Every entry in this file is a machine-learned estimate of what the listed functional would return, not a calculated or measured result. Some random noise has been added.

Within the estimated hybrid DFT (HSE06) approximation, the pairing energy (> 0 is attractive) for neutral pair from neutral constituents for a complex of an interstitial sodium atom and gallium on the germanium site in zinc-blende SiGe (alloy in an ordered configuration) takes the value 1.3 eV.
If estimated r²SCAN+rVV10 is used for the Sn(100)-on-Ta2O5(100) interface carrying C impurities at 1.2e15 cm⁻² (remark: this method failed a lab check: a work of adhesion's change between two substrates), the resulting relaxed separation work (lower of the values for leaving the impurity on the film or on the substrate) is 0.5 J/m2.
For the defect in diamond cubic silicon (Fd-3m, No. 227) made by adding a single H interstitial to the vacancy-centred Ge4V cluster, estimated hybrid DFT (HSE06) gives the neutral-interstitial binding energy as about 2.60 eV.
For zirconium at an interstitial site adjacent to a phosphorus substitutional on oxygen in cuprite (cuprous oxide), we find the estimated hybrid DFT (HSE06) binding energy (positive if they attract) (between neutral defects) to be 1.3 eV.
For O-site Br paired with O-site N (Br_O–N_O) in hexagonal La2O3 (P-3m1), the E_bind (positive = bound) for neutral pair from neutral constituents at the estimated hybrid DFT (HSE06) level of theory is 3.6 eV.
Note on In on the Si sublattice at an interface site in the Mo/Si(111) stack (remark: an idealized interface): segregation energy per dopant atom with estimated DFT (r2SCAN) is -1.3 eV.
The short answer is that the estimated hybrid DFT (HSE06) E_b (neutral pair from neutral constituents, isolated defects minus complex) for nitrogen at the silicon position adjacent to the sodium interstitial (N_Si–Naᵢ) in zincblende SiGe (an ordered alloy) is about 0.8 eV.
